Approximate values: calculated results with some random noise added.

This section concerns a B-site vacancy next to an Al-on-B substitution in h-BN (remark: Al_B–v_B(-2) has rearranged away from the named sites), whose (-1/-2) CTL above the VBM in approximate r²SCAN is about 2.6 eV.
Going by approximate r²SCAN, the (0/-1) CTL above the VBM for an O-site vacancy next to a Ta-on-Hf substitution in HfZrO₄ (Pc, No. 7, ordered alloy) should be 4.65 eV.
Entry for B on C's site next to interstitial O in 4H-SiC (P63mc): approximate r²SCAN (+2/+1) CTL above the VBM = -0.3 eV.
In the case of F on O's site next to Hf on Y's site in cubic Y2O3 (Ia-3), the (-1/-2) CTL above the VBM from approximate PBE0 is about 5.76 eV.
The approximate PBE0 prediction for the (+1/0) CTL above the VBM of a Mg-on-Al substitution next to a Li-on-Al substitution in 2H-AlN is about 0.90 eV.
Within approximate r²SCAN, the (0/-2) CTL above the VBM for an Y-on-Zr substitution next to an Al-on-Zr substitution in HfZrO₄ (Pc, No. 7, ordered alloy) comes to about 0.4 eV.
Within approximate r²SCAN, the (-1/-3) CTL above the VBM for a Sr-on-Hf substitution next to an Al-on-Hf substitution in HfZrO₄ (Pc, No. 7, ordered alloy) (remark: the host may rearrange around Al_Hf–Sr_Hf(-1)) comes to about 1.6 eV.
